Rough figures, taken from calculations and perturbed at random

monoclinic HfO2, nearest-neighbor pair of interstitial F and a C_O substitution
functional: approximate HSE06
remark: the host may rearrange around C_O–F_i(-1); C_O–F_i can rearrange into a lower defect
0/-1 thermodynamic level (from VBM): 3.68 eV

beta-Si3N4 (space group P63/m), P occupying one Si site adjacent to a single Hf atom replacing Si
functional: approximate HSE06
+1/-1 thermodynamic level (from VBM): 4.07 eV

c-Si, Te on Si's site next to a vacancy of Si
functional: approximate HSE06
+1/0 thermodynamic level (from VBM): 0.71 eV

monoclinic ZrO2 (space group P21/c), Ca substituting for Zr and the Ca-on-Zr substitution side by side
functional: approximate HSE06
remark: the host may rearrange around Ca_Zr–Ca_Zr(-1); the host may rearrange around Ca_Zr–Ca_Zr(-2)
transition level above valence band (-1/-2): 0.87 eV

cubic BN, C substituting for N
functional: approximate HSE06
+1/0 ionization level above the VBM: 0.23 eV

cubic Y2O3 (space group Ia-3), 1NN complex of the Zr_Y substitutional defect with an interstitial O atom
functional: approximate HSE06
ε(+2/+1) above the valence band maximum: 0.46 eV

α-Al2O3, Y_Al-Zn_Al pair
functional: approximate HSE06
location of ε(0/-1) above the valence band edge: 1.01 eV

wurtzite GaN, Ca on the Ga sublattice paired with substitutional Mg on the Ga site at nearest-neighbour distance
functional: approximate HSE06
transition level above valence band (-1/-2): 1.34 eV

bixbyite In2O3, Mg on In's site next to interstitial F
functional: approximate HSE06
remark: Mg_In–F_i can rearrange into a lower defect
thermodynamic charge transition level (-1/-2) from the valence band: 1.7 eV

β-Ga2O3, F_O-Zn_Ga complex
functional: approximate HSE06
location of ε(+1/0) above the valence band edge: 0.8 eV

wurtzite ZnO (space group P63mc), lithium at a zinc site
functional: approximate HSE06
remark: a level of Li_Zn(0) may be missing; Li_Zn probably holds its hole too weakly here
thermodynamic 0/-1 level above the valence band: 0.67 eV

3C-SiC, vacant C site beside substitutional N on the C sublattice
functional: approximate HSE06
transition level above valence band (+2/+1): 1.08 eV

zinc-blende ZnTe, P on Te's site next to a vacancy of Zn
functional: approximate HSE06
remark: P_Te–v_Zn can rearrange into a lower defect
transition level for -2/-3 relative to the VBM: 1.97 eV

zinc-blende GaAs, nearest-neighbor pair of a vacancy on the arsenic site and gallium at an arsenic site
functional: approximate HSE06
remark: Ga_As–v_As can rearrange into a lower defect
transition level above valence band (+1/0): 0.77 eV

α-CaF2, O on F's site
functional: approximate HSE06
remark: the host may rearrange around O_F(+1)
location of ε(+1/0) above the valence band edge: 2.79 eV

rock-salt MgO, oxygen vacancy
functional: approximate HSE06
energy of the +1/0 transition above the valence band top: 3.95 eV

α-quartz SiO2, substitutional Mg on the Si site and interstitial Li side by side
functional: approximate HSE06
remark: the host may rearrange around Mg_Si–Li_i(+2)
thermodynamic +2/+1 level above the valence band: 0.65 eV

rutile SnO2, F_O-Sb_Sn pair
functional: approximate HSE06
remark: at or just beyond a band edge in HSE06
(+2/0) level measured from the valence band maximum: 3.41 eV

InGaZnO4 (space group P2/m), W at a site normally held by In as a nearest neighbour of an extra O atom between lattice sites, an ordered alloy
functional: approximate HSE06
remark: the host may rearrange around W_In–O_i(0)
transition level for +1/0 relative to the VBM: 2.51 eV

hafnon, HfSiO4, vacant O site beside P in place of one Si atom
functional: approximate HSE06
ε(+1/-1) − E_V: 6.06 eV

alpha-BeO, F_O-Li_Be pair
functional: approximate HSE06
0/-2 charge-state transition energy above the VBM: 8.87 eV

orthorhombic Si2N2O, F substituting for O and the F_O substitutional defect on neighbouring sites
functional: approximate HSE06
transition level above valence band (0/-2): 4.48 eV

zinc-blende GaP, complex of substitutional O on the P sublattice and a Zn atom occupying a Ga site
functional: approximate HSE06
ε(0/-2) − E_V: 2.59 eV

bulk 2H-WS2, N on the S sublattice directly beside O occupying one S site
functional: approximate HSE06
remark: N_S–O_S(0) has its parts in two layers
transition level above valence band (0/-1): -0.02 eV

hexagonal La2O3 (space group P-3m1), fluorine in place of one oxygen atom next to a lanthanum vacancy
functional: approximate HSE06
remark: the host may rearrange around F_O–v_La(0); F_O–v_La can rearrange into a lower defect
transition level above valence band (0/-2): 0.97 eV

HfZrO4 (space group Pc), gallium in place of one hafnium atom next to strontium replacing a hafnium atom, an ordered alloy
functional: approximate HSE06
remark: the host may rearrange around Ga_Hf–Sr_Hf(-1)
ε(-1/-3) above the valence band maximum: 2.26 eV

zircon (ZrSiO4), complex of nitrogen replacing an oxygen atom and a vacancy on the oxygen site
functional: approximate HSE06
location of ε(-1/-3) above the valence band edge: 6.85 eV

bulk 2H-WSe2, substitutional chlorine on the selenium sublattice paired with the tungsten vacancy
functional: approximate HSE06
-1/-2 ionization level above the VBM: 1.21 eV